A fitted model's guesses (not simulated directly):

[ML-r²SCAN+D3] amorphous Ge₀.₁₃Si₀.₁₅Te₀.₇₂ (remark: a learned potential made the glass): predicted E_gap (excl. tail states) = 1.1 eV